| Crystal | Space group | Theory | Drude plasma frequency [eV] |
|---|---|---|---|
| HfSnSe₄ | No. 14 | ML-r2SCAN+rVV10 | 0.61 |
| PdTi₄SnC₂ | No. 187 | ML-DFT (r2SCAN) | 3.52 |
| MoTc₆Ge | No. 123 | ML-DFT (r2SCAN) | 5.21 |
| V2CuAl | P4/mmm | ML-DFT (r2SCAN) | 3.92 |
| LuOs₂SiC | No. 63 | ML-DFT (r2SCAN) | 3.50 |
| Eu₅Co₂Ge₆ | No. 166 | ML-DFT (r2SCAN) | 1.51 |
| LaYAu | No. 38 | ML-DFT (r2SCAN) | 2.52 |
| Y₂RuCu₃Sn₄ | No. 115 | ML-DFT (r2SCAN) | 3.88 |
| Ca2Pd3Au2 | C2/m | ML-DFT (r2SCAN) | 4.17 |
| Cr₂Si | No. 140 | ML-DFT (r2SCAN) | 2.43 |
| Ti₂CrAu | No. 218 | ML-DFT (r2SCAN) | 3.06 |
| La₁₉Sn₇Ru₂Rh₁₂ | No. 25 | ML-DFT (r2SCAN) | 2.05 |
| LaMn4P12 | Im-3 | ML-DFT (r2SCAN) | 1.52 |
| Al₈Cu₃Ni₃Pt₂ | No. 51 | ML-DFT (r2SCAN) | 5.46 |
| Ba₂Pd₃Ga₂ | No. 63 | ML-DFT (r2SCAN) | 2.77 |
| La₃Ru | No. 63 | ML-DFT (r2SCAN) | 2.64 |